Within ML-r2SCAN+rVV10, Ag1 Bi1 O4 Ru1 [P-1] is found to have a hole effective mass m<sub>p</sub>* of 2.6 m_e.
Within ML-r2SCAN, B2 Lu1 O6 Rb3 [P2<sub>1</sub>/c] is found to have a hole effective mass m<sub>p</sub>* of 5 m_e.
Cd8 F24 Li1 Na7 [Pnma] was studied in ML-r2SCAN, where its hole effective mass m<sub>p</sub>* equals 4 m_e.
Ag1 Ga2 Li1 S4 [Fdd2] was studied in ML-r2SCAN, where its hole effective mass m<sub>p</sub>* equals 1.5 m_e.
F6 Hg1 K2 Ni1 [Fm-3m] was studied in ML-r2SCAN+U, where its hole effective mass m<sub>p</sub>* equals 1.5 m_e.
B1 H17 O16 [P2<sub>1</sub>] was studied in ML-r2SCAN+rVV10, where its hole effective mass m<sub>p</sub>* equals 32 m_e.
Within ML-r2SCAN+rVV10, Cs2 F5 Pr1 [P-1] is found to have a hole effective mass m<sub>p</sub>* of 17 m_e.
Ba1 O6 Se2 Sr1 [R-3] was studied in ML-r2SCAN, where its hole effective mass m<sub>p</sub>* equals 3.2 m_e.
Ir2 Mo9 Ni4 O34 [R-3c] was studied in ML-r2SCAN+U, where its hole effective mass m<sub>p</sub>* equals 10 m_e.
Within ML-r2SCAN, O5 Sc1 Y1 Zr1 [P31m] is found to have a hole effective mass m<sub>p</sub>* of 2.3 m_e.
Within ML-r2SCAN+rVV10, Ca2 Cl3 F1 [C2/c] is found to have a hole effective mass m<sub>p</sub>* of 2.8 m_e.
As2 Ba1 O8 Sn1 [C2/m] was studied in ML-r2SCAN, where its hole effective mass m<sub>p</sub>* equals 2.7 m_e.
Hg1 Ni2 O4 Rb2 [C2/m] was studied in ML-r2SCAN, where its hole effective mass m<sub>p</sub>* equals 4 m_e.
Within ML-r2SCAN+rVV10, Bi1 Br6 Ca1 K1 [P4mm] is found to have a hole effective mass m<sub>p</sub>* of 3 m_e.
Ca1 Rb4 Se12 U3 [Im-3m] was studied in ML-r2SCAN, where its hole effective mass m<sub>p</sub>* equals 0.7 m_e.
Within ML-r2SCAN, Ba1 Na1 Nb1 O4 [Cmcm] is found to have a hole effective mass m<sub>p</sub>* of 2.9 m_e.
Within ML-r2SCAN, Sr2EuSbO6 [P21/c] is found to have a hole effective mass m<sub>p</sub>* of 4 m_e.
Within ML-r2SCAN, K2GeSe3O12 [R-3m] is found to have a hole effective mass m<sub>p</sub>* of 4 m_e.
Within ML-r2SCAN, RaTiO3 [P21/c] is found to have a hole effective mass m<sub>p</sub>* of 6 m_e.
Pt1 S4 Te1 [C2/m] was studied in ML-r2SCAN+rVV10, where its hole effective mass m<sub>p</sub>* equals 0.7 m_e.
Cu1 Ir1 Sn1 Zr1 [F-43m] was studied in ML-r2SCAN, where its hole effective mass m<sub>p</sub>* equals 0.8 m_e.
Within ML-r2SCAN, ScInGe2H10 [I-4] is found to have a hole effective mass m<sub>p</sub>* of 0.9 m_e.
Within ML-r2SCAN+rVV10, Ba10 Ce3 Hf2 Li10 Se25 [C2/m] is found to have a hole effective mass m<sub>p</sub>* of 1.8 m_e.
Cl6 Ga1 U1 [P3] was studied in ML-r2SCAN+rVV10, where its hole effective mass m<sub>p</sub>* equals 5 m_e.